ML estimates for known or invented materials (not calculations)

Task: estimate the ML-r2SCAN result for amorphous Si0.71Y0.29O1.19N0.44 (remark: a learned potential made the glass).
Answer: E_form -2.61 eV atom⁻¹

Q: What does ML-r2SCAN give for amorphous Ga oxynitride with 37% N (remark: a learned potential made the glass)?
A: The E_form is -1.64 eV atom⁻¹.

Q: What does ML-r2SCAN+D3 give for amorphous Ge7As47Te16Se30 (at.%) (remark: a learned potential made the glass)?
A: The E_form is 0.03 eV atom⁻¹.

Task: estimate the ML-r2SCAN result for amorphous Te0.87La0.13O1.46N0.32 (remark: a learned potential made the glass).
Answer: E_form -1.50 eV atom⁻¹

Q: What does ML-r2SCAN give for amorphous (Al2O3)0.449(SiO2)0.362(MgO)0.188 (remark: a learned potential made the glass)?
A: The E_form is -3.04 eV atom⁻¹.

Q: What does ML-r2SCAN+D3 give for amorphous Ge23Sb21Te21Se35 (at.%) (remark: a learned potential made the glass)?
A: The E_form is -0.08 eV atom⁻¹.

Task: estimate the ML-r2SCAN+D3 result for amorphous As30Ge13Si10Te40Se7 (remark: a learned potential made the glass).
Answer: E_form 0.05 eV atom⁻¹

Q: What does ML-r2SCAN+D3 give for amorphous Si29As7Se55S9 (at.%) (remark: a learned potential made the glass)?
A: The E_form is -0.37 eV atom⁻¹.

Q: What does ML-r2SCAN give for amorphous (Al2O3)0.227(MgO)0.393(SiO2)0.38 (remark: a learned potential made the glass)?
A: The E_form is -2.99 eV atom⁻¹.

Q: What does ML-r2SCAN give for amorphous (La2O3)0.258(SiO2)0.485(Al2O3)0.22(Ta2O5)0.038 (remark: a learned potential made the glass)?
A: The E_form is -3.30 eV atom⁻¹.

Task: estimate the ML-r2SCAN result for amorphous Si50Mg30Y20 oxynitride with 14% N (remark: a learned potential made the glass).
Answer: E_form -2.83 eV atom⁻¹

Task: estimate the ML-r2SCAN result for amorphous (SiO2)0.51(TiO2)0.49 (remark: a learned potential made the glass).
Answer: E_form -2.94 eV atom⁻¹

Q: What does ML-r2SCAN+D3 give for amorphous Ga34As27Se39 (at.%) (remark: a learned potential made the glass)?
A: The E_form is -0.39 eV atom⁻¹.

Q: What does ML-r2SCAN give for amorphous Y oxynitride with 40% N (remark: a learned potential made the glass)?
A: The E_form is -2.46 eV atom⁻¹.

Q: What does ML-r2SCAN give for amorphous Si84Mg9Sc7 oxide (remark: a learned potential made the glass)?
A: The E_form is -2.95 eV atom⁻¹.

Task: estimate the ML-r2SCAN+D3 result for amorphous Ga9Sb57S34 (at.%) (remark: a learned potential made the glass).
Answer: E_form -0.18 eV atom⁻¹

Q: What does ML-r2SCAN give for amorphous Si0.87Mg0.07Y0.06O1.09N0.54 (remark: a learned potential made the glass)?
A: The E_form is -2.25 eV atom⁻¹.

Q: What does ML-r2SCAN+D3 give for amorphous Ga23Se77 (remark: a learned potential made the glass)?
A: The E_form is -0.26 eV atom⁻¹.

Task: estimate the ML-r2SCAN result for amorphous Si61Mg28Al11 oxide (remark: a learned potential made the glass).
Answer: E_form -2.94 eV atom⁻¹

Task: estimate the ML-r2SCAN result for amorphous (Al2O3)0.532(SiO2)0.413(Y2O3)0.056 (remark: a learned potential made the glass).
Answer: E_form -3.12 eV atom⁻¹

Task: estimate the ML-r2SCAN result for amorphous (SiO2)0.857(Sc2O3)0.058(MgO)0.085 (remark: a learned potential made the glass).
Answer: E_form -2.98 eV atom⁻¹

Task: estimate the ML-r2SCAN result for amorphous As87Mg13 oxide (remark: a learned potential made the glass).
Answer: E_form -1.93 eV atom⁻¹

Task: estimate the ML-r2SCAN+D3 result for amorphous Ga6Ge25Si27Se42 (at.%) (remark: a learned potential made the glass).
Answer: E_form -0.16 eV atom⁻¹

Q: What does ML-r2SCAN+D3 give for amorphous Ga6Ge35Se59 (at.%) (remark: a learned potential made the glass)?
A: The E_form is -0.23 eV atom⁻¹.

Task: estimate the ML-r2SCAN result for amorphous Si69La26Ti5 oxide (remark: a learned potential made the glass).
Answer: E_form -3.15 eV atom⁻¹

Q: What does ML-r2SCAN give for amorphous Si78Sc22 oxynitride with 35% N (remark: a learned potential made the glass)?
A: The E_form is -2.34 eV atom⁻¹.

Task: estimate the ML-r2SCAN result for amorphous Mg0.62Si0.24La0.14O1.16N0.1 (remark: a learned potential made the glass).
Answer: E_form -2.86 eV atom⁻¹

Task: estimate the ML-r2SCAN+D3 result for amorphous Si9As25Te66 (at.%) (remark: a learned potential made the glass).
Answer: E_form 0.09 eV atom⁻¹

Task: estimate the ML-r2SCAN+D3 result for amorphous Ga15Ge30Se55 (at.%) (remark: a learned potential made the glass).
Answer: E_form -0.29 eV atom⁻¹

Q: What does ML-r2SCAN+D3 give for amorphous As67Se33 (at.%) (remark: a learned potential made the glass)?
A: The E_form is 0.04 eV atom⁻¹.

Q: What does ML-r2SCAN+D3 give for amorphous Si12As48Te40 (at.%) (remark: a learned potential made the glass)?
A: The E_form is 0.09 eV atom⁻¹.

Task: estimate the ML-r2SCAN result for amorphous Si0.59Y0.22Ta0.19O1.37N0.41 (remark: a learned potential made the glass).
Answer: E_form -2.62 eV atom⁻¹